Predictions of a model fitted to DFT for known or invented materials.

Calculations on P-1 Fe3Al2Si3(001) on Pnma MgB4(100) with ML-r²SCAN+rVV10 with HSE06 band edges yield a valence band discontinuity ΔE$_{v}$ (positive if higher in Fe$_{3}$Al$_{2}$Si$_{3}$) of -0.69 eV.